Estimated by a model fitted to DFT

At the ML-r2SCAN+rVV10 level, tetragonal XeF$_2$(101) deposited on PbFCl-type LaSF(101) shows a work per unit area to separate the interface into two free surfaces of 1.09 J/m^2. At the ML-r2SCAN+rVV10 level, I4/mmm TiAl3(001) on Fm-3m LiF(100) (remark: this method failed a lab check: work of separation) shows a work per unit area to separate the interface into two free surfaces of 0.69 J/m^2. At the ML-r2SCAN+rVV10 level, cubic BaSnO$_3$(110) deposited on antifluorite Na$_2$Te(110) shows a work per unit area to separate the interface into two free surfaces of 0.83 J/m^2. At the ML-r2SCAN+rVV10 level, tetragonal TiAlN$_2$(001) [rock salt (100)] deposited on pyrite-type PdAs$_2$(110) shows a work per unit area to separate the interface into two free surfaces of 1.77 J/m^2. At the ML-r2SCAN+rVV10 level, Cu(001) on SrMoO4(001) (scheelite structure) (remark: this method failed a lab check: a work of adhesion's change between two substrates) shows a reversible work per unit area to separate the interface into two free surfaces of 0.69 J/m^2. At the ML-r2SCAN+rVV10 level, rhombohedral Sb$_2$Te$_3$(0001) deposited on antifluorite K$_2$S(110) shows a work per unit area to separate the interface into two free surfaces of 0.31 J/m^2. At the ML-r2SCAN+rVV10 level, orthorhombic V$_6$Si$_5$(010) deposited on fcc Cu(110) shows a work per unit area to separate the interface into two free surfaces of 3.32 J/m^2. At the ML-r2SCAN+rVV10 level, tetragonal CuGaS$_2$(110) deposited on monoclinic Zn$_2$V$_2$O$_7$(110) shows a work per unit area to separate the interface into two free surfaces of 0.59 J/m^2. At the ML-r2SCAN+rVV10 level, hexagonal Ta$_2$AlC(0001) deposited on orthorhombic Ir$_2$Si(010) shows a work per unit area to separate the interface into two free surfaces of 6.06 J/m^2. At the ML-r2SCAN+rVV10 level, Ba(110) bonded to LiGaO$_2$(010) (β-NaFeO2 structure) (remark: this method failed a lab check: a work of adhesion's change between two substrates) shows a reversible work per unit area to separate the interface into two free surfaces of 1.68 J/m^2. At the ML-r2SCAN+rVV10 level, Bi(0001) bonded to SnO2-terminated BaSnO$_3$(001) (cubic perovskite structure) (remark: this method failed a lab check: a work of adhesion's change between two substrates) shows a reversible work per unit area to separate the interface into two free surfaces of 0.7 J/m^2. According to ML-r2SCAN+rVV10, I4/mcm Nb5Ge3(101) on P-3m1 MgBe2N2(0001) (remark: this method failed a lab check: work of separation) has a work per unit area to separate the interface into two free surfaces of 1.81 J/m^2. At the ML-r2SCAN+rVV10 level, orthorhombic Ni$_3$B(010) deposited on γ-Ni(111) shows a work per unit area to separate the interface into two free surfaces of 4.88 J/m^2. According to ML-r2SCAN+rVV10, cubic Ir(100) deposited on tetragonal ZnSiAs$_2$(110) (remark: this method failed a lab check: work of separation) has a work per unit area to separate the interface into two free surfaces of 3.85 J/m^2. According to ML-r2SCAN+rVV10, Ce(111) bonded to LaPO$_4$(010) (monazite structure) (remark: this method failed a lab check: a work of adhesion's change between two substrates) has a reversible work per unit area to separate the interface into two free surfaces of 0.99 J/m^2. According to ML-r2SCAN+rVV10, β-Mn-type Mo$_3$Al$_2$C(100) deposited on tetragonal Zr$_3$GeO$_8$(001) (remark: this method failed a lab check: work of separation) has a work per unit area to separate the interface into two free surfaces of 2.04 J/m^2. At the ML-r2SCAN+rVV10 level, orthorhombic Ag$_3$Sn(001) deposited on rhombohedral LiPb(11-20) shows a work per unit area to separate the interface into two free surfaces of 1.08 J/m^2. At the ML-r2SCAN+rVV10 level, P63/mmc MnAs(10-10) on Pnma La2TiO5(001) (remark: this method failed a lab check: work of separation) shows a work per unit area to separate the interface into two free surfaces of 1.34 J/m^2. According to ML-r2SCAN+rVV10, orthorhombic RuP$_2$(001) deposited on trigonal ThCu$_2$P$_2$(10-11) has a work per unit area to separate the interface into two free surfaces of 1.74 J/m^2. At the ML-r2SCAN+rVV10 level, monoclinic Pt$_5$Se$_4$(001) deposited on cubic Rb$_2$O(110) (remark: this method failed a lab check: work of separation) shows a work per unit area to separate the interface into two free surfaces of 1.13 J/m^2. At the ML-r2SCAN+rVV10 level, cubic ScPd$_3$(111) deposited on hexagonal NbB$_2$(0001) shows a work per unit area to separate the interface into two free surfaces of 4.44 J/m^2. At the ML-r2SCAN+rVV10 level, Pt$_3$Sn(111) bonded to TiO$_2$(101) (rutile structure) (remark: this method failed a lab check: a work of adhesion's change between two substrates) shows a reversible work per unit area to separate the interface into two free surfaces of 0.91 J/m^2. According to ML-r2SCAN+rVV10, cubic Pd$_3$Sn(110) deposited on cubic AuZn(110) has a work per unit area to separate the interface into two free surfaces of 3.02 J/m^2. At the ML-r2SCAN+rVV10 level, Fd-3m LiZn(110) on Pm-3m Sr3BiN(110) (remark: this method failed a lab check: work of separation) shows a work per unit area to separate the interface into two free surfaces of 0.94 J/m^2.